Formula; Symmetry; Theory; Result
rhombohedral LuScAl₆H₄O₁₄; R3c; ML-r2SCAN; r2SCAN gap without the coupling 5.77 eV
tetragonal Zr₂Au₉Ti; P4/mmm; ML-r2SCAN; interband ε2 (1 eV) 32.5
Co3HgSe4; P-43m; ML-r²SCAN+rVV10; zero point energy 27.9 meV/atom
trigonal Ra₃Mn₂TiO₉; P3̄m1; ML-r2SCAN; magnon bandwidth 40 meV